crystal  system  functional  heat of solution ΔH<sub>sol</sub> from the pure element [eV]
fcc Pd  dilute S solute  ML-r2SCAN  0.29